Estimates, from a fitted model

# ML-estimated resistivity ρ [μΩ cm]
YGePd₂, 107
LaCrAsN, 677
Ti₂.₈Zr₀.₂SiC₂ (P6₃/mmc, #194), 28.3
Ca(FeGe)₂, 167
In0.0095Pb0.9415Au2, 38.7
Tb₄MgAu, 117
SnAu₂, 27.2
Sm7Pd0.05Rh2.95, 180
Hg₀.₀₅Zn₀.₉₅, 9.6
Li₂In₉Mn₅, 69
MnRhO2, 16.3
Ni₁₇S₁₅, 61